The following values are all machine-learning estimates of the named functional's results, rather than calculations or measurements. Some random noise has been added.

For the pair binding strength (energy by which the neutral pair lies below its separate neutral constituents) for a complex of an extra Fe atom between lattice sites and N at an interstitial site at nearest-neighbour separation in 3C-SiC, the ML-estimated HSE06 value is about 2.9 eV.
For the Sc_i defect directly beside an extra Mo atom between lattice sites in silicon, the ML-estimated HSE06 pair binding energy (neutral charge states, negative if unbound) is 1.1 eV.
ML-estimated HSE06 predicts the neutral-pair binding energy (positive when the pair is more stable than its separate neutral parts) for the S_O substitutional defect and a single S atom replacing O on neighbouring sites in bixbyite In2O3 to be -0.2 eV.
For Ta at an interstitial site at the PtSi/SiGe(110) interface (remark: an idealized interface), the solute segregation energy (energy with the dopant at its preferred interface site less that with it in the semiconductor) at the ML-estimated r2SCAN level of theory is -2.5 eV.
Turning to germanium containing S occupying one Ge site and one Nb atom in an interstitial position as nearest neighbours, the ML-estimated HSE06 pairing energy (isolated neutral defects minus neutral pair, positive if bound) amounts to 1.84 eV.
In ML-estimated HSE06, the binding energy (cost of moving the two defects far apart, all species neutral) associated with a complex of H at a site normally held by O and one Cl atom in an interstitial position at nearest-neighbour separation in orthorhombic Si2N2O is about 2.59 eV.
When a defect pair in zinc-blende ZnS with Fe on the Zn sublattice next to a single Nb interstitial is treated with ML-estimated HSE06, the neutral binding energy (referenced to the two isolated neutral defects, positive if pairing is favoured) is about 3.7 eV.
This section concerns an interface between VGe2 (CrSi2 type) and SiGe(001) containing In on the Si sublattice (remark: an idealized interface), whose bulk-to-interface transfer energy (dopant energy at the best interface site minus that in the semiconductor) in ML-estimated r2SCAN is -1.0 eV.
Within the ML-estimated r2SCAN+rVV10 approximation, the impurity-modified work of separation for IrO2(110) (rutile structure) coated with Cu3Au(111), with C at a dose of 4.2e14 cm^-2 at the boundary (remark: this method has passed no lab check, and failed one on pairs that react) takes the value 2.33 J/m².
For one W atom in an interstitial position in the interfacial region of ScNiGa2/Si(001) (remark: an idealized interface), the solute segregation energy (energy with the dopant at its preferred interface site less that with it in the semiconductor) expected from ML-estimated r2SCAN is about -2.3 eV.
The table lists the ML-estimated r2SCAN+rVV10 relaxed work of adhesion for the Cr(110)/rutile-type GeO2(110) junction incorporating 11.2 H atoms per square nanometre (remark: this method failed a lab check: a work of adhesion's change between two substrates) as 0.8 J/m2.
If you need the relaxed work of adhesion for an interface holding 7.5 P atoms per square nanometre between In(101) and C-ended ζ-Fe2N-type W2C(110) (remark: this method has passed no lab check, and failed one on pairs that react), ML-estimated r2SCAN+rVV10 gives 1.64 J/m².
Method: ML-estimated r2SCAN+rVV10; property: work of separation (relaxed separated slabs minus the joined interface, per unit area, with the impurity on its preferred side); structure: W-ended W2B(001) (CuAl2 structure) covered first with S impurities at 1.4e15 cm⁻² and then with Sn(100) (remark: this method has passed no lab check, and failed one on pairs that react); value: 0.6 J/m².
Using ML-estimated r2SCAN+rVV10, we find that the relaxed interfacial work of separation for Sr(111) in contact with Ta-ended Ta2N(10-11) (ε-Fe2N structure) across an interface containing Ti at a coverage of 1.43 ML (remark: this method has passed no lab check, and failed one on pairs that react) is about 1.6 J/m2.
